Note: every value here is a machine-learned estimate of the named method's result; none was calculated or measured. Some random noise has been added.

The ML-predicted r2SCAN+rVV10 value of the relaxed separation work (lower of the values for leaving the impurity on the film or on the substrate) for MoB (110) covered first with 1.3e15 atoms/cm² of hydrogen and then with Ce (111) (remark: this method has passed no lab check, and failed one on pairs that react) is 2.7 J/m^2.
The ML-predicted r2SCAN+rVV10 relaxed separation work (lower of the values for leaving the impurity on the film or on the substrate) for the Bi (0001)/C49-structured TiSi2 (010) junction incorporating carbon at 1.71 monolayer coverage (remark: this method has passed no lab check, and failed one on pairs that react) is about 0.3 J/m^2.
The predicted relaxed separation work (lower of the values for leaving the impurity on the film or on the substrate) for a layer of Pb (111) on a substrate of Hf-terminated HfB2 (0001) with 1.2e15 boron atoms per square centimetre sandwiched between them (remark: this method has passed no lab check, and failed one on pairs that react), using ML-predicted r2SCAN+rVV10, is 2.46 J/m^2.
Method: ML-predicted DFT-r2SCAN; property: relaxed work of separation (cost per unit area of detaching the film, with the impurity on the more favourable face); structure: the Cu (111)/MoO2 (010) stack with 7.4 silicon atoms per square nanometre between the layers (remark: not checked against measurements); value: 1.2 J/m^2.
The work of separation (relaxed, with the impurity staying on whichever surface gives the lower energy) that ML-predicted r2SCAN+rVV10 assigns to a film of Os (0001) on Nb2O5 (110) with nitrogen at a dose of 6.8e14 cm^-2 at the interface (remark: this method failed a lab check: a work of adhesion's change between two substrates) is about 1.17 J/m^2.
